Properties predicted by machine learning for known or invented materials (not calculations).

With ML-r2SCAN meta-GGA, we obtain for MgNi6Au (P4/mmm) a C11 of 235 GPa.
Calculations on Ni4MnTe4 (I-42m) with ML-r2SCAN meta-GGA yield a C11 of 104 GPa.
With ML-r2SCAN meta-GGA, we obtain for MoRe4Ge4 (I4/m) a C11 of 317 GPa.
With ML-r2SCAN+rVV10, we obtain for La4Bi2Sb (I-42d) a C11 of 103 GPa.